Estimates, from a fitted model

ML-estimated fundamental gap [electron volts]:
Cs2Te0.95Se0.05I6 1.48
CsPbBr0.31Cl2.69 2.86
BeAl2Te4 2.47
In1.69Ga0.31CuS3.5 1.57
Cu2Ge0.4CdSe4Sn0.6 1.01
Mg2AgGaS4 3.23
BrPPt6S5 1.40
Na0.4Ag0.1CoO2 0.90